# Estimates from a network trained on simulations for real and hypothetical materials (not calculations)

| Formula | Theory | Remark | Valence offset (film less substrate) [eV] |
|---|---|---|---|
| F-43m AlAs(110) on I-4 Cu2ZnGeTe4(001) | ML-r2SCAN+rVV10 with HSE06 band edges | - | -0.69 |
| Ba$_{4}$Ta$_{2}$O$_{9}$(0001) (P6$_{3}$/m)/HoSe$_{2}$(010) (Pnnm) stack, lattice match 2 | ML-r2SCAN+rVV10 with HSE06 band edges | 4f levels left out | -0.07 |
| P-4m2 HgCdTe2(001) [zincblende (100)] on Imma Zn2SnO4(010) [spinel (110)] | ML-r2SCAN+rVV10 with HSE06 band edges | - | 1.76 |
| Ho$_{2}$O$_{3}$(110) (Ia$\bar{3}$)/RbLaSe$_{2}$(0001) (R$\bar{3}$m) stack | ML-r2SCAN+rVV10 with HSE06 band edges | 4f levels left out | -2.02 |
| MoSe$_{2}$(0001) (P6$_{3}$/mmc)/ZrO$_{2}$(110) (Fm$\bar{3}$m) stack | ML-r2SCAN+rVV10 with HSE06 band edges | - | 1.16 |
| AgInTe$_{2}$(001) (I$\bar{4}$2d)/Bi$_{2}$OS$_{2}$(001) (P4/nmm) stack | ML-r2SCAN+rVV10 with HSE06 band edges | - | 0.23 |
| Ba$_{2}$ZnO$_{3}$(001) (C2/c)/KAgO(101) (I4/mmm) stack | ML-r2SCAN+rVV10 with HSE06 band edges | - | -0.23 |
| Sr$_{2}$TiO$_{4}$(001) (I4/mmm)/InGaP$_{2}$(112) (P$\bar{4}$m2) [zincblende (110)] stack | ML-r2SCAN+rVV10 with HSE06 band edges | - | -2.20 |
| Ba$_{3}$As$_{14}$(010) (P2$_{1}$/c)/SrZrO$_{3}$(100) (Pm$\bar{3}$m) stack | ML-r2SCAN+rVV10 with HSE06 band edges | - | 1.76 |
| CaTa$_{4}$O$_{11}$(10$\bar{1}$2) (P6$_{3}$22)/Cu$_{2}$CdSiS$_{4}$(110) (Pmn2$_{1}$) stack | ML-r2SCAN+rVV10 with HSE06 band edges | - | -2.46 |
| Fd-3m Si(100) on Pnma CsPbBr3(010) | ML-r2SCAN+rVV10 with HSE06 band edges | - | 0.26 |
| CsHgF$_{3}$(110) (Pm$\bar{3}$m)/HfSiO$_{4}$(101) (I4$_{1}$/amd) stack | ML-r2SCAN+rVV10 with HSE06 band edges | - | 0.14 |
| film of PrCuS2(001) [P21/c] on Si(111) [Fd-3m] | ML-r2SCAN+rVV10 with HSE06 band edges | 4f levels left out | -0.61 |
| Ta$_{3}$N$_{5}$(001) (Cmcm)/Y$_{6}$WO$_{12}$(01$\bar{1}$2) (R$\bar{3}$) stack | ML-r2SCAN+rVV10 with HSE06 band edges | - | 1.91 |
| Nd$_{2}$O$_{2}$Se(01$\bar{1}$1) (P$\bar{3}$m1)/CaS(100) (Fm$\bar{3}$m) stack | ML-r2SCAN+rVV10 with HSE06 band edges | 4f levels left out | 0.39 |
| MgAl$_{2}$Se$_{4}$(0001) (R$\bar{3}$m)/LaSeF(0001) (P6$_{3}$/mmc) stack | ML-r2SCAN+rVV10 with HSE06 band edges | - | -0.84 |
| KDyS$_{2}$(0001) (R$\bar{3}$m)/BAs(110) (F$\bar{4}$3m) stack | ML-r2SCAN+rVV10 with HSE06 band edges | 4f levels left out | 0.54 |
| AlP(110) (F$\bar{4}$3m)/BiVO$_{4}$(010) (C2/c) stack | ML-r2SCAN+rVV10 with HSE06 band edges | - | 1.82 |
| Cmcm BaPdS2(010) on Pnnm FeSe2(010) | ML-r2SCAN+rVV10 with HSE06 band edges | - | -0.19 |
| HfS$_{2}$(0001) (P$\bar{3}$m1)/LiOH(001) (P4/nmm) stack | ML-r2SCAN+rVV10 with HSE06 band edges | - | -0.40 |
| K$_{2}$Se(110) (Fm$\bar{3}$m)/ZrO$_{2}$(111) (P2$_{1}$/c) stack | ML-r2SCAN+rVV10 with HSE06 band edges | - | 1.88 |
| Pnma ScAlO3(001) on Pnma Ca2Si(100) | ML-r2SCAN+rVV10 with HSE06 band edges | - | -4.53 |
| Li$_{2}$CeP$_{2}$(0001) (P$\bar{3}$m1)/Si(110) (Fd$\bar{3}$m) stack | ML-r2SCAN+rVV10 with HSE06 band edges | - | -0.38 |
| MnPS$_{3}$(001) (C2/m)/InGaSb$_{2}$(100) (P$\bar{4}$m2) [zincblende (110)] stack | ML-r2SCAN+rVV10 with HSE06 band edges | - | -2.25 |